Ni3Mn2Nb(CaO4)6 (P1); ML-hybrid DFT (HSE06); predicted band gap: 1.53 eV
ZrAg2Te5As (P4/mmm); ML-hybrid DFT (HSE06); predicted band gap: 0.00 eV
BaPd2Bi2 (#11); ML-HSE06 with spin-orbit coupling; predicted band gap: 0.00 eV
Cu2ZrTe2S (#12); ML-GW (G0W0@r2SCAN); predicted band gap: 0.63 eV
Cu2TeS (#115); ML-hybrid DFT (HSE06); predicted band gap: 0.00 eV
K2CoO3 (#64); ML-hybrid DFT (HSE06); predicted band gap: 3.05 eV
Cs3Bi3TeSe2S3 (#1); ML-hybrid DFT (HSE06); predicted band gap: 1.70 eV
Zn3MnS4 (#121); ML-hybrid DFT (HSE06); predicted band gap: 3.40 eV
CsScO2 (#129); ML-hybrid DFT (HSE06); predicted band gap: 4.95 eV
BeThO3 (#221); ML-hybrid DFT (HSE06); predicted band gap: 3.92 eV
AgSn2Nb3O10 (Cm); ML-HSEsol; predicted band gap: 2.41 eV
RbBe(HSeO3)2Br (#13); ML-hybrid DFT (HSE06); predicted band gap: 5.43 eV
Lu2La7P9 (#148); ML-hybrid DFT (HSE06); predicted band gap: 0.18 eV
Li2MgCdP2 (#115); ML-evGW0; predicted band gap: 2.50 eV
Sr4Sm4Ga3AlO16 (#2); ML-hybrid DFT (HSE06) (remark: 4f levels left out); predicted band gap: 5.54 eV
Sr2Ag2US5 (#12); ML-hybrid DFT (HSE06); predicted band gap: 2.07 eV
Rb3U4O12 (#166); ML-hybrid DFT (HSE06); predicted band gap: 2.85 eV
CaSiB (#62); ML-hybrid DFT (HSE06); predicted band gap: 0.00 eV
Rb3AsTeSe3 (#62); ML-GW (G0W0@r2SCAN); predicted band gap: 2.99 eV
BiAlSn2O8 (Immm); ML-hybrid DFT (HSE06); predicted band gap: 1.68 eV
SrGeS2 (Pm); ML-hybrid DFT (HSE06); predicted band gap: 1.31 eV
Sr3Ca3Sb2N2 (#194); ML-hybrid DFT (HSE06); predicted band gap: 1.48 eV
In3Te7P2 (#65); ML-hybrid DFT (HSE06); predicted band gap: 0.00 eV
Na2CdSnO4 (P2/m); ML-hybrid DFT (HSE06); predicted band gap: 2.83 eV